Q: What does ML-r2SCAN give for Sc3InN4 in #164 (300 K)?
A: The isotope-pure lattice thermal conductivity (LTC) is 12.4 W/mK.

Task: estimate the ML-r2SCAN result for Ga3Te2S in #12 (temperature: 300).
Answer: isotope-pure κph at room temperature, averaged over directions (BTE, r2SCAN) 5.7 W/mK

Task: estimate the ML-r2SCAN+rVV10 result for K2FeTe2 in Ibam (at 300 K).
Answer: isotope-pure lattice thermal conductivity (LTC) 1.19 W/mK

Task: estimate the ML-r2SCAN result for Cs2SiTe2S in C2/m.
Answer: isotope-pure κph at room temperature, averaged over directions (BTE, r2SCAN) 0.34 W/mK

Task: estimate the ML-r2SCAN+U result for CoV3O8 in #1 (300 K).
Answer: isotope-pure lattice thermal conductivity (LTC) 4.7 W/mK

Q: What does ML-r2SCAN give for RbYGeS4 in #4 (300 K)?
A: The isotope-pure lattice thermal conductivity (LTC) is 1.04 W/mK.

Q: What does ML-r2SCAN give for HoOCl in P4/nmm (at 300 K)?
A: The isotope-pure lattice thermal conductivity (LTC) is 5.0 W/mK.

Task: estimate the ML-r2SCAN+rVV10 result for CsV4S8 in #5 (300 K).
Answer: isotope-pure lattice thermal conductivity (LTC) 2.27 W/mK